Machine-learning estimates, not calculations

ZnS (space group F-43m), diffusing Si interstitials with charge +4, zinc-blende by ML-r2SCAN => migration energy 1.85 eV
diamond cubic Si (space group Fd-3m), extra F atom between lattice sites and a single Li interstitial on neighbouring sites by ML-predicted HSE06 => binding energy, neutral complex from neutral partners 1.57 eV
BN (space group F-43m), diffusing Co interstitials [0], zinc-blende by surrogate r2SCAN => energy barrier for diffusion (excluding formation) 0.98 eV
β-Ga2O3 (space group C2/m), Ga atom at an interstitial site next to interstitial Li by estimated HSE06 => binding energy of the +4 complex -0.84 eV
bixbyite Y2O3, interstitial Pt atoms [+4] by surrogate HSE06 => long-range migration barrier 1.91 eV
In0.5Ga0.5As, with In and Ga in alternate (001) planes (the real alloy is mostly random), Ca on Ga's site next to interstitial Ni by ML-predicted HSE06 (remark: shallow levels aren't counted) => thermodynamic charge transition level (0/-1) from the valence band 0.4 eV
zinc-blende BAs, vacancy on the As sublattice directly beside the Te_As substitutional defect by ML-predicted HSE06 => defect-pair binding energy for Te_As(+1) + v_As(+1) → Te_As–v_As(+2) -0.19 eV
anatase TiO2 (space group I41/amd), one Na atom in an interstitial position adjacent to Hf on the Ti sublattice by estimated HSE06 => energy released by the reaction Hf_Ti(0) + Na_i(+1) → Hf_Ti–Na_i(+1) -0.07 eV
hexagonal La2O3 (space group P-3m1), Cu on La's site next to F on O's site by ML-HSE06 => binding energy (attraction positive) for Cu_La(-1) + F_O(+1) → Cu_La–F_O(0) 0.53 eV
zinc-blende GaAs, complex of indium at a gallium site and silicon on the gallium site by estimated HSE06 => defect-pair binding energy for In_Ga(0) + Si_Ga(+1) → In_Ga–Si_Ga(+1) 0.02 eV
HfZrO4 (space group Pc), N on O's site next to P on Zr's site, an ordered alloy by estimated HSE06 (remark: shallow levels aren't counted) => energy of the +4/+2 transition below the conduction band bottom 3.67 eV
zinc-blende SiGe, Zn occupying one Si site next to Pt at a site normally held by Ge, an ordered alloy by ML-predicted HSE06 => binding energy associated with Pt_Ge(0) + Zn_Si(-2) → Pt_Ge–Zn_Si(-2) 0.58 eV